* As₅RuO₅ (C2/m): ML-r2SCAN unscreened plasma frequency 1.55 eV
* Hf₄TaFe₅ (P4/mmm): ML-r2SCAN unscreened plasma frequency 3.33 eV
* NbFe2Ni8 (C2/m): ML-r2SCAN unscreened plasma frequency 2.96 eV
* AcInGa (P6₃cm): ML-r2SCAN+rVV10 unscreened plasma frequency 2.87 eV